Calculated results with some random noise added

| Crystal | Space group | System | Method | 3D migration barrier [eV] |
|---|---|---|---|---|
| GeO2 | P42/mnm | F migration by the vacancy mechanism, rutile, on O's site, paired with a vacancy of O, charge +1 | approximate r²SCAN | 3.51 |
| zinc telluride | F$\bar{4}$3m, no. 216 | Cu$_{\mathrm{i}}$ migration, zinc-blende, singly positive | approximate r²SCAN | 0.57 |